| Crystal | Space group | Functional | Result |
|---|---|---|---|
| Ag1 Br6 K1 Sn2 | No. 146 | ML-r2SCAN+rVV10 | effective mass of holes 0.8 m_e |
| Cs2ZnZr2F12·6H2O | No. 14 | ML-DFT (r2SCAN) | effective mass of holes 26 m_e |
| Mg3Tl4In12I24Br10 | C2/m | ML-r2SCAN+rVV10 | effective mass of holes 2.6 m_e |
| Li2 O6 Pb1 Te1 | No. 148 | ML-r2SCAN+rVV10 | effective mass of holes 3.0 m_e |
| Pb1 S3 Sr1 | No. 62 | ML-DFT (r2SCAN) | effective mass of holes 0.8 m_e |
| As1 H2 O3 Rb1 Se1 | No. 8 | ML-DFT (r2SCAN) | effective mass of holes 5 m_e |
| Ge7 O20 Ti3 | No. 157 | ML-DFT (r2SCAN) | effective mass of holes 3 m_e |
| La1 O6 Sc3 | No. 11 | ML-DFT (r2SCAN) | effective mass of holes 2.1 m_e |
| Br6 Ce1 Tl3 | No. 14 | ML-r2SCAN+U+rVV10 | effective mass of holes 20 m_e |
| NaCeBe2H8 | R-3m | ML-DFT (r2SCAN) | effective mass of holes 20 m_e |
| Ag2 Ge2 Ra1 S9 Sn2 | No. 146 | ML-DFT (r2SCAN) | effective mass of holes 1.9 m_e |
| Na2ZnTiO4 | C2221 | ML-DFT (r2SCAN) | effective mass of holes 4 m_e |
| Ca1 Cd1 Mg14 O16 | No. 123 | ML-DFT (r2SCAN) | effective mass of holes 1.1 m_e |
| Br4 Cl2 Tl2 Zr1 | No. 12 | ML-r2SCAN+rVV10 | effective mass of holes 1.2 m_e |
| Nb1 Np1 O6 Sr2 | No. 12 | ML-DFT (r2SCAN) | effective mass of holes 5 m_e |
| Na2Zn(C2O4)2 | Pnma | ML-DFT (r2SCAN) | effective mass of holes 5 m_e |
| Li2 Rb2 Se1 Te1 | No. 99 | ML-r2SCAN+rVV10 | effective mass of holes 1.1 m_e |
| Ti6Ag2Te3P13Se36 | P1 | ML-DFT (r2SCAN) | effective mass of holes 5 m_e |
| Cl6 Pu1 Rb1 Sr1 | No. 163 | ML-r2SCAN+U+rVV10 | effective mass of holes 45 m_e |
| Nd(HSeO3)(SeO3)·2H2O | No. 19 | ML-r2SCAN+rVV10 | effective mass of holes 7 m_e |
| Ba3 Be2 O5 | No. 14 | ML-DFT (r2SCAN) | effective mass of holes 5 m_e |
| Cu3 Mg1 O15 Ru2 Sn3 | No. 148 | ML-r2SCAN, averaged at 300 K, over all directions | ⟨mh*⟩ 3 m_e |
| Ag1 Bi5 O18 Ta4 | No. 8 | ML-DFT (r2SCAN) | effective mass of holes 7 m_e |
| Cr1 Mg30 O32 V1 | No. 123 | ML-r2SCAN+U | effective mass of holes 35 m_e |
| RbAl(SO4)2 | P-1 | ML-DFT (r2SCAN) | effective mass of holes 6 m_e |
| Ce1 H2 La1 Se2 | No. 187 | ML-DFT (r2SCAN) | effective mass of holes 11 m_e |
| Li2GdSiO3N | Cm | ML-DFT (r2SCAN) | effective mass of holes 2.8 m_e |
| O5 Te3 | No. 2 | ML-r2SCAN+U | effective mass of holes 2.1 m_e |
| Ga2 Po5 | No. 87 | ML-r2SCAN+rVV10 | effective mass of holes 0.3 m_e |
| Cl1 Cu1 O2 Ra2 | No. 166 | ML-DFT (r2SCAN) | effective mass of holes 13 m_e |
| Cs3Sr2US6 | C2/m | ML-r2SCAN+rVV10 | effective mass of holes 24 m_e |
| B1 N2 O6 P3 | No. 5 | ML-DFT (r2SCAN) | effective mass of holes 4 m_e |